Machine-learning estimates, not calculations

Within ML-r2SCAN+rVV10, Im-3m Fe(110) on I222 Ag2BaSnS4(010) (remark: this method failed a lab check: work of separation) is found to have a separation work of 1.92 J/m².
cubic CoSi(100) grown on orthorhombic LaAsTe(101) was studied in ML-r2SCAN+rVV10 (remark: this method failed a lab check: work of separation), where its separation work equals 1.07 J/m².
Within ML-r2SCAN+rVV10, SnSe(100) [Pnma] grown on tetragonal CdZnTe₂(112) [zincblende (110)] is found to have a separation work of 0.27 J/m².
P63/mmc BN(0001) on P63/mmc Na3As(10-10) was studied in ML-r2SCAN+rVV10, where its separation work equals 0.22 J/m².
tetragonal TiAlN₂(001) [rock salt (100)] grown on tetragonal BaSrTi₂O₆(110) [perovskite (100)] was studied in ML-r2SCAN+rVV10 (remark: this method failed a lab check: work of separation), where its separation work equals 3.78 J/m².
Within ML-r2SCAN+rVV10, Fm-3m LaSe(100) on Im-3m Ta(110) is found to have a separation work of 2.01 J/m².
NaCl-type GdSb(100) grown on monoclinic ZrTe₃(001) was studied in ML-r2SCAN+rVV10, where its separation work equals 0.97 J/m².
Within ML-r2SCAN+rVV10, Pca21 HfO2(110) on Pm-3m K3OI(100) is found to have a separation work of 1.95 J/m².
Within ML-r2SCAN+rVV10, the V(110)/Zr-terminated orthorhombic perovskite-type CaZrO₃(010) interface (remark: this method failed a lab check: a work of adhesion's change between two substrates) is found to have an ideal work of separation (W_sep) of 2.24 J/m².
I41md NbAs(101) on Fm-3m LaTe(100) was studied in ML-r2SCAN+rVV10, where its separation work equals 1.96 J/m².
Within ML-r2SCAN+rVV10, tetragonal CuAlS₂(101) grown on cubic LiCl(100) is found to have a separation work of 0.24 J/m².
Within ML-r2SCAN+rVV10, P-3m1 TiS2(0001) on R-3m B6P(0001) is found to have a separation work of 2.19 J/m².
cubic AcH₂(111) grown on monoclinic Nb₆C₅(111̄) was studied in ML-r2SCAN+rVV10, where its separation work equals 2.14 J/m².
Within ML-r2SCAN+rVV10, tetragonal BaO₂(110) grown on tetragonal LaOBr(001) is found to have a separation work of 0.33 J/m².
CuPd(110) on CaZrO3(001) (orthorhombic perovskite structure) was studied in ML-r2SCAN+rVV10 (remark: this method failed a lab check: a work of adhesion's change between two substrates), where its ideal work of separation (W_sep) equals 1.24 J/m².
Within ML-r2SCAN+rVV10, cubic ZrIr₃(111) grown on hexagonal Nb₄AlC₃(0001) is found to have a separation work of 5.33 J/m².
Within ML-r2SCAN+rVV10, Cu3Au-type VIr₃(100) grown on trigonal Ni₂In₃(0001) is found to have a separation work of 3.45 J/m².
Within ML-r2SCAN+rVV10, R-3 MgPSe3(0001) on R-3m B6As(01-12) is found to have a separation work of 1.13 J/m².
orthorhombic Nb₂B₃(010) grown on B2 HoHg(110) was studied in ML-r2SCAN+rVV10, where its separation work equals 3.16 J/m².
B2 NdCd(110) grown on trigonal Sm₂O₂Se(011̄1) was studied in ML-r2SCAN+rVV10 (remark: this method failed a lab check: work of separation), where its separation work equals 1.68 J/m².
Within ML-r2SCAN+rVV10, orthorhombic BiTi₈O₇(010) grown on cubic Fe(100) is found to have a separation work of 3.66 J/m².
Within ML-r2SCAN+rVV10, the Ga(010)/Co2Si-type Ni₂Si(210) interface (remark: this method has passed no lab check, and failed one on pairs that react) is found to have an ideal work of separation (W_sep) of 2.66 J/m².
Pm-3m MgPd(100) on Pm-3m PrMg(110) was studied in ML-r2SCAN+rVV10, where its separation work equals 2.81 J/m².
cubic RbF(100) grown on P-AuBr(001) was studied in ML-r2SCAN+rVV10, where its separation work equals 0.16 J/m².
cubic Mo₃Ga(100) grown on orthorhombic NiSi(001) was studied in ML-r2SCAN+rVV10, where its separation work equals 4.37 J/m².
cubic Mo₃Ga(111) grown on cubic LaNi₂(100) was studied in ML-r2SCAN+rVV10, where its separation work equals 3.63 J/m².
hexagonal ScB₂(101̄1) grown on cubic Cu₃Au(110) was studied in ML-r2SCAN+rVV10, where its separation work equals 3.23 J/m².
Within ML-r2SCAN+rVV10, face-centered cubic Au(100) grown on hexagonal LaZn₅(101̄0) is found to have a separation work of 2.9 J/m².
hexagonal close-packed Os(0001) grown on tetragonal Zr₅Te₄(110) was studied in ML-r2SCAN+rVV10, where its separation work equals 2.33 J/m².
B2 ThTe(110) grown on trigonal AgScSe₂(0001) was studied in ML-r2SCAN+rVV10 (remark: this method failed a lab check: work of separation), where its separation work equals 1.23 J/m².
Within ML-r2SCAN+rVV10, cubic Laves phase ZrW₂(100) grown on cubic CaO(100) (remark: this method failed a lab check: work of separation) is found to have a separation work of 1.43 J/m².
Within ML-r2SCAN+rVV10, orthorhombic Cr₃C₂(100) grown on PuBr3-type DyCl₃(010) (remark: this method failed a lab check: work of separation) is found to have a separation work of 1.07 J/m².